{"formula": "W–B–P glass (58 at.% W, 23 at.% B and 19 at.% P)", "xc": "ML-r²SCAN", "remark": "a learned potential made the glass", "mass per unit volume [g/cm3]": 14.32}
{"formula": "Al–Te–Se glass (45 at.% Al, 22 at.% Te and 33 at.% Se)", "xc": "ML-r2SCAN+rVV10", "remark": "a learned potential made the glass", "mass per unit volume [g/cm3]": 4.12}
{"formula": "SiZrBOx glass (Si:Zr:B = 75:14:11)", "xc": "ML-r2SCAN+rVV10", "remark": "a learned potential made the glass", "mass per unit volume [g/cm3]": 2.55}
{"formula": "Ge–As–Te–S glass (9 at.% Ge, 21 at.% As, 48 at.% Te and 22 at.% S)", "xc": "ML-r2SCAN+rVV10", "remark": "a learned potential made the glass", "mass per unit volume [g/cm3]": 4.74}